Machine-learning estimates, not calculations

crystal  symmetry  case  functional  result
Sc2O3  Ia-3  Mn migration by the interstitial mechanism, bixbyite, charge +1  estimated HSE06  kinetic barrier to long-range diffusion 1.01 eV
ZnS  -  Ga(S) diffusing via V(S) [-1], zinc-blende  surrogate HSE06  migration barrier 2.4 eV